Estimates from a network trained on simulations for possibly hypothetical materials

We ran ML-r²SCAN on NdRu3B2 [P2/m] and found that its color coordinate L* is 74.